Machine-learning estimates, not calculations

At the ML-HSE06 level, manganese diffusing interstitially in titanium dioxide (TiO2) (space group #136) (rutile, charge state 0) shows a migration barrier of 0.64 eV.